Rough figures, taken from calculations and perturbed at random

Q: What does approximate HSE06 give for F occupying one O site in the first coordination shell of C on the Al sublattice in α-Al2O3 [R-3c] (remark: C_Al–F_O(-3) has rearranged away from the named sites; C_Al–F_O can rearrange into a lower defect; the host may rearrange around C_Al(-3))?
A: The complex binding energy, C_Al(-3) + F_O(0) → C_Al–F_O(-3) is 4.93 eV.

Q: What does approximate r2SCAN give for Ta migration by the interstitial mechanism in CaF2 [Fm-3m] (fluorite-type, charge +2, unpaired electrons: 1)?
A: The hopping barrier for long-range diffusion (in all three dimensions) is 2.72 eV.

Task: estimate the approximate r2SCAN result for interstitially diffusing N in the -1 charge state in GaAs (zinc-blende).
Answer: activation energy for migration (in all three dimensions) 2.08 eV

Q: What does approximate HSE06 give for Be on Ga's site next to Ca on Ga's site in β-Ga2O3?
A: The ε(-1/-2) measured down from the conduction band edge is 2.22 eV.

Task: estimate the approximate HSE06 result for C on O moving with a neighbouring V_O carrying total charge -2 in rock-salt MgO.
Answer: long-range migration barrier (in all three dimensions) 4.47 eV

Task: estimate the approximate HSE06 result for a complex of titanium substituting for aluminum and zirconium on the aluminum site in wurtzite AlN [P63mc].
Answer: binding energy (positive if they attract) (between neutral defects) 0.71 eV

Q: What does approximate HSE06 give for C on the O sublattice as a nearest neighbour of a single K interstitial in alpha-quartz SiO2?
A: The ε(0/-1) − E_V is 4.02 eV.

Task: estimate the approximate HSE06 result for the first-neighbour pair formed by a single O atom replacing N and one In atom in place of a host Ga atom in α-GaN.
Answer: binding energy (positive if they attract) (between neutral defects) -0.22 eV